Surrogate-model predictions

ZrTe(10-11)/WB2(0001) interface; surrogate r2SCAN+rVV10; work of separation: 3.55 J/m²
NdZn(111)/KF(100) interface; surrogate r2SCAN+rVV10 (remark: this method failed a lab check: work of separation); work of separation: 0.56 J/m²